1. ytterbium dichloride in Pbca: ML-HSE06 estimated band gap 3.5 eV